Learned estimates of DFT results for possibly hypothetical materials (not simulated directly)

| Formula | Space group | Theory | ε_s |
|---|---|---|---|
| Ag2WO4 | I-42m | ML-r²SCAN and r²SCAN+rVV10 | 7.6 |